Surrogate-model predictions for known or invented materials:

LaScO3/K0.5Na0.5NbO3 on SrTiO3(001) / an ML model of a dielectric-dependent hybrid+SOC (remark: this method failed a lab check) / hole barrier from the first layer into the second: 0.07 eV
β-AlGaO3/β-In0.25Ga1.75O3 on β-Al0.75In0.5Ga0.75O3(010) / an ML model of a dielectric-dependent hybrid+SOC (remark: this method failed a lab check) / hole barrier from the first layer into the second: 0.05 eV
β-Al<sub>1.25</sub>In<sub>0.5</sub>Ga<sub>0.25</sub>O<sub>3</sub>/β-Al<sub>0.5</sub>In<sub>0.25</sub>Ga<sub>1.25</sub>O<sub>3</sub> heterojunction, coherently strained to (010)-oriented β-Al<sub>0.25</sub>In<sub>0.25</sub>Ga<sub>1.5</sub>O<sub>3</sub> / an ML model of a dielectric-dependent hybrid+SOC (remark: this method failed a lab check) / hole barrier from the first layer into the second: -0.25 eV
PbHf0.75Ti0.25O3/KTaO3 on PbSn0.5Ti0.5O3(001) / an ML model of a dielectric-dependent hybrid+SOC (remark: this method failed a lab check) / hole barrier from the first layer into the second: 0.95 eV
β-Al<sub>0.5</sub>Ga<sub>1.5</sub>O<sub>3</sub>/β-Al<sub>0.75</sub>In<sub>0.5</sub>Ga<sub>0.75</sub>O<sub>3</sub> heterojunction, coherently strained to (010)-oriented β-Al<sub>1.25</sub>In<sub>0.5</sub>Ga<sub>0.25</sub>O<sub>3</sub> / an ML model of a dielectric-dependent hybrid+SOC (remark: this method failed a lab check) / hole barrier from the first layer into the second: 0.05 eV
BaHf0.75Ti0.25O3/KNbO3 on KNbO3(001) / an ML model of a dielectric-dependent hybrid+SOC (remark: this method failed a lab check) / hole barrier from the first layer into the second: -0.21 eV
KNbO<sub>3</sub>/PbZrO<sub>3</sub> heterojunction, coherently strained to (001)-oriented Ca<sub>0.5</sub>Pb<sub>0.5</sub>TiO<sub>3</sub> / an ML model of a dielectric-dependent hybrid+SOC (remark: this method failed a lab check) / hole barrier from the first layer into the second: -1.03 eV
β-Al<sub>0.25</sub>In<sub>0.5</sub>Ga<sub>1.25</sub>O<sub>3</sub>/β-Al<sub>0.75</sub>In<sub>0.25</sub>GaO<sub>3</sub> heterojunction, coherently strained to (001)-oriented β-Al<sub>1.25</sub>Lu<sub>0.5</sub>Ga<sub>0.25</sub>O<sub>3</sub> / an ML model of a dielectric-dependent hybrid+SOC (remark: this method failed a lab check) / hole barrier from the first layer into the second: 0.25 eV
β-Al<sub>0.5</sub>In<sub>0.5</sub>GaO<sub>3</sub>/β-Ga<sub>2</sub>O<sub>3</sub> heterojunction, coherently strained to (001)-oriented β-AlIn<sub>0.25</sub>Ga<sub>0.75</sub>O<sub>3</sub> / an ML model of a dielectric-dependent hybrid+SOC (remark: this method failed a lab check) / hole barrier from the first layer into the second: 0.26 eV
β-AlGaO<sub>3</sub>/β-Ga<sub>2</sub>O<sub>3</sub> heterojunction, coherently strained to (001)-oriented β-AlIn<sub>0.25</sub>Ga<sub>0.75</sub>O<sub>3</sub> / an ML model of a dielectric-dependent hybrid+SOC (remark: this method failed a lab check) / hole barrier from the first layer into the second: -0.10 eV
LaAlO3/CaSn0.75Ge0.25O3 on Y0.5Bi0.5GaO3(001) / an ML model of a dielectric-dependent hybrid+SOC (remark: this method failed a lab check) / hole barrier from the first layer into the second: 0.64 eV
K<sub>0.5</sub>Ag<sub>0.5</sub>NbO<sub>3</sub>/KTaO<sub>3</sub> heterojunction, coherently strained to (001)-oriented SrTiO<sub>3</sub> / an ML model of a dielectric-dependent hybrid+SOC (remark: this method failed a lab check) / hole barrier from the first layer into the second: 0.71 eV
β-Al<sub>0.5</sub>Ga<sub>1.5</sub>O<sub>3</sub>/β-Al<sub>0.5</sub>In<sub>0.25</sub>Ga<sub>1.25</sub>O<sub>3</sub> heterojunction, coherently strained to (010)-oriented β-Al<sub>0.25</sub>Ga<sub>1.75</sub>O<sub>3</sub> / an ML model of a dielectric-dependent hybrid+SOC (remark: this method failed a lab check) / hole barrier from the first layer into the second: -0.04 eV
LaGa<sub>0.75</sub>In<sub>0.25</sub>O<sub>3</sub>/CaHfO<sub>3</sub> heterojunction, coherently strained to (001)-oriented KNbO<sub>3</sub> / an ML model of a dielectric-dependent hybrid+SOC (remark: this method failed a lab check) / hole barrier from the first layer into the second: 0.43 eV
β-Al<sub>0.25</sub>In<sub>0.5</sub>Ga<sub>1.25</sub>O<sub>3</sub>/β-Al<sub>1.5</sub>In<sub>0.5</sub>O<sub>3</sub> heterojunction, coherently strained to (001)-oriented β-Al<sub>0.5</sub>Ga<sub>1.5</sub>O<sub>3</sub> / an ML model of a dielectric-dependent hybrid+SOC (remark: this method failed a lab check) / hole barrier from the first layer into the second: 0.47 eV
KTaO3/Ba0.5Pb0.5Sn0.25Ti0.75O3 on PbTiO3(001) / an ML model of a dielectric-dependent hybrid+SOC (remark: this method failed a lab check) / hole barrier from the first layer into the second: -0.86 eV
β-Ga<sub>2</sub>O<sub>3</sub>/β-Al<sub>1.5</sub>Ga<sub>0.5</sub>O<sub>3</sub> heterojunction, coherently strained to (010)-oriented β-Al<sub>1.5</sub>In<sub>0.25</sub>Ga<sub>0.25</sub>O<sub>3</sub> / an ML model of a dielectric-dependent hybrid+SOC (remark: this method failed a lab check) / hole barrier from the first layer into the second: 0.15 eV
KTaO3/KNb0.5Sb0.5O3 on Sr0.5Pb0.5ZrO3(001) / an ML model of a dielectric-dependent hybrid+SOC (remark: this method failed a lab check) / hole barrier from the first layer into the second: 0.23 eV
SrHfO<sub>3</sub>/BiScO<sub>3</sub> heterojunction, coherently strained to (001)-oriented BaZrO<sub>3</sub> / an ML model of a dielectric-dependent hybrid+SOC (remark: this method failed a lab check) / hole barrier from the first layer into the second: -1.07 eV
β-In<sub>0.25</sub>Ga<sub>1.75</sub>O<sub>3</sub>/β-Al<sub>1.5</sub>Ga<sub>0.5</sub>O<sub>3</sub> heterojunction, coherently strained to (−201)-oriented β-Al<sub>0.5</sub>Ga<sub>1.5</sub>O<sub>3</sub> / an ML model of a dielectric-dependent hybrid+SOC (remark: this method failed a lab check) / hole barrier from the first layer into the second: 0.56 eV
β-In<sub>0.25</sub>Ga<sub>1.75</sub>O<sub>3</sub>/β-AlGaO<sub>3</sub> heterojunction, coherently strained to (−201)-oriented β-Al<sub>0.25</sub>Ga<sub>1.75</sub>O<sub>3</sub> / an ML model of a dielectric-dependent hybrid+SOC (remark: this method failed a lab check) / hole barrier from the first layer into the second: 0.33 eV
Ba<sub>0.5</sub>Ca<sub>0.5</sub>HfO<sub>3</sub>/PbZr<sub>0.5</sub>Hf<sub>0.5</sub>O<sub>3</sub> heterojunction, coherently strained to (001)-oriented Sr<sub>0.5</sub>Pb<sub>0.5</sub>HfO<sub>3</sub> / an ML model of a dielectric-dependent hybrid+SOC (remark: this method failed a lab check) / hole barrier from the first layer into the second: -1.24 eV
SrHf0.5Ti0.5O3/BiInO3 on SrTiO3(001) / an ML model of a dielectric-dependent hybrid+SOC (remark: this method failed a lab check) / hole barrier from the first layer into the second: -1.09 eV
CaZrO3/Ba0.5Sr0.5Hf0.75Ti0.25O3 on K0.5Ag0.5SbO3(001) / an ML model of a dielectric-dependent hybrid+SOC (remark: this method failed a lab check) / hole barrier from the first layer into the second: -0.14 eV
Ba0.5Pb0.5TiO3/Na0.5Ag0.5TaO3 on LaAlO3(001) / an ML model of a dielectric-dependent hybrid+SOC (remark: this method failed a lab check) / hole barrier from the first layer into the second: 0.57 eV
K<sub>0.5</sub>Na<sub>0.5</sub>Ta<sub>0.5</sub>Sb<sub>0.5</sub>O<sub>3</sub>/CaSnO<sub>3</sub> heterojunction, coherently strained to (001)-oriented AgNbO<sub>3</sub> / an ML model of a dielectric-dependent hybrid+SOC (remark: this method failed a lab check) / hole barrier from the first layer into the second: 0.14 eV
SrTiO<sub>3</sub>/KTa<sub>0.75</sub>Nb<sub>0.25</sub>O<sub>3</sub> heterojunction, coherently strained to (001)-oriented La<sub>0.5</sub>Bi<sub>0.5</sub>Al<sub>0.5</sub>Sc<sub>0.5</sub>O<sub>3</sub> / an ML model of a dielectric-dependent hybrid+SOC (remark: this method failed a lab check) / hole barrier from the first layer into the second: 0.42 eV
β-Al1.25In0.25Ga0.5O3/β-Al0.75In0.25GaO3 on β-Al0.5Ga1.5O3(001) / an ML model of a dielectric-dependent hybrid+SOC (remark: this method failed a lab check) / hole barrier from the first layer into the second: -0.19 eV
LaAl<sub>0.25</sub>Sc<sub>0.75</sub>O<sub>3</sub>/PbZr<sub>0.5</sub>Ti<sub>0.5</sub>O<sub>3</sub> heterojunction, coherently strained to (001)-oriented GdScO<sub>3</sub> / an ML model of a dielectric-dependent hybrid+SOC (remark: this method failed a lab check) / hole barrier from the first layer into the second: -0.94 eV
KTa<sub>0.5</sub>Sb<sub>0.5</sub>O<sub>3</sub>/Ba<sub>0.5</sub>Ca<sub>0.5</sub>Sn<sub>0.25</sub>Ge<sub>0.75</sub>O<sub>3</sub> heterojunction, coherently strained to (001)-oriented SrTiO<sub>3</sub> / an ML model of a dielectric-dependent hybrid+SOC (remark: this method failed a lab check) / hole barrier from the first layer into the second: -0.55 eV
K<sub>0.5</sub>Na<sub>0.5</sub>SbO<sub>3</sub>/Sr<sub>0.5</sub>Pb<sub>0.5</sub>Hf<sub>0.5</sub>Ti<sub>0.5</sub>O<sub>3</sub> heterojunction, coherently strained to (001)-oriented KTaO<sub>3</sub> / an ML model of a dielectric-dependent hybrid+SOC (remark: this method failed a lab check) / hole barrier from the first layer into the second: -1.51 eV
β-Al<sub>0.5</sub>Ga<sub>1.5</sub>O<sub>3</sub>/β-Al<sub>0.5</sub>In<sub>0.5</sub>GaO<sub>3</sub> heterojunction, coherently strained to (−201)-oriented β-In<sub>0.5</sub>Ga<sub>1.5</sub>O<sub>3</sub> / an ML model of a dielectric-dependent hybrid+SOC (remark: this method failed a lab check) / hole barrier from the first layer into the second: -0.22 eV